These calculated values have been blurred a little, so none is exact

[approximate HSE06] Al2O3 in C2/m, Cr migration by the interstitial mechanism, θ-phase, charge 0, unpaired electrons: 4: migration enthalpy (along [0 1 0]) = 0.53 eV
[approximate HSE06] β-Ga2O3, Ca_Ga substitution paired with an O vacancy: location of ε(+1/-1) above the valence band edge = 3.06 eV
[approximate HSE06] monoclinic ZrO2 in P21/c, Ge at a Zr site next to Nb at a Zr site: -2/-3 level below the conduction band minimum = 0.9 eV
[approximate HSE06] monoclinic HfO2 in P21/c, Si on Hf's site next to Ti on Hf's site (remark: the host may rearrange around Si_Hf–Ti_Hf(+2)): E_C − ε(+2/+1) = 4.87 eV